Estimates for ideal, clean interfaces

crystal, theory, remark, work of separation [J m⁻²]
Nb(100) on TiSe(10-10), surrogate r2SCAN+rVV10, -, 2.61
LiZn(100) on SrAgP(10-10), surrogate r2SCAN+rVV10, this method failed a lab check: work of separation, 1.16
NbB2(10-11) on CuAu(101), surrogate r2SCAN+rVV10, -, 2.53
Pm-3m SmRh(111) on Pnma TiSi(001), surrogate r2SCAN+rVV10, -, 3.26
CuPd(110)/RuB2(210), surrogate r2SCAN+rVV10, "this method has passed no lab check, and failed one on pairs that react", 3.45
Al(001) on WO3(−101) (monoclinic tungsten trioxide structure), surrogate r2SCAN+rVV10, this method failed a lab check: a work of adhesion's change between two substrates, 1.19
MoGe2(001) on TiSi2(111) [Fddd], surrogate r2SCAN+rVV10, -, 3.11
MgH2(110) on SiC(110) [F-43m], surrogate r2SCAN+rVV10, -, 2.12
Sc2C(0001) on TaN(10-10) [P-6m2], surrogate r2SCAN+rVV10, -, 3.9
LuRh2(111) on PrMg2(111), surrogate r2SCAN+rVV10, -, 3.5
Pt(111)/MoC(10−11), surrogate r2SCAN+rVV10, "this method has passed no lab check, and failed one on pairs that react", 4.33
SiGe(110) on Sc2Se3(001), surrogate r2SCAN+rVV10, -, 1.32
Ag(100) on ZnSnAs2(100), surrogate r2SCAN+rVV10, this method failed a lab check: work of separation, 1.26
BaBiO3(001) on V2O5(001), surrogate r2SCAN+rVV10, -, 0.68
Ru(0001) on ZrSe3(001), surrogate r2SCAN+rVV10, this method failed a lab check: work of separation, 1.8
SrHg(100) on V3B2(100), surrogate r2SCAN+rVV10, -, 2.27
I4/mmm Y2BiO2(101) on Cmce LaOS(110), surrogate r2SCAN+rVV10, this method failed a lab check: work of separation, 1.97
BaPd(010) on Ni2Si(100), surrogate r2SCAN+rVV10, -, 1.89
Zr2Ni(110) on YZn(111), surrogate r2SCAN+rVV10, -, 3.7
K2Te(111) on BiTaO4(010), surrogate r2SCAN+rVV10, -, 0.89
NdZn(100) on NbTe2(20-1), surrogate r2SCAN+rVV10, -, 1.77
ZrB2(10-11) on SnO2(101), surrogate r2SCAN+rVV10, this method failed a lab check: work of separation, 3.24
Im-3m Nb(110) on F-43m TiNiSn(100), surrogate r2SCAN+rVV10, this method failed a lab check: work of separation, 3.35
I4/mcm Ta2Si(112) on Cmcm TaB(001), surrogate r2SCAN+rVV10, -, 5.04
Pt2B(10-10) on ZnAl2O4(111), surrogate r2SCAN+rVV10, this method failed a lab check: work of separation, 3.16
P63/mmc Ti2InN(10-10) on P-3m1 CaMg2Bi2(10-11), surrogate r2SCAN+rVV10, this method failed a lab check: work of separation, 0.65
Mo(110) on LuIr2(100), surrogate r2SCAN+rVV10, -, 4.72
cubic TaN(100) on WB(001), surrogate r2SCAN+rVV10, -, 4.49
RhTe(10-11) on RbTmO2(10-11), surrogate r2SCAN+rVV10, this method failed a lab check: work of separation, 0.76
Co2MnSn(100) on BaZnOS(010), surrogate r2SCAN+rVV10, this method failed a lab check: work of separation, 1.55
BaMoO3(110) on MgPd(110), surrogate r2SCAN+rVV10, -, 1.39
CuAlS2(101) on SiS2(010), surrogate r2SCAN+rVV10, -, 0.35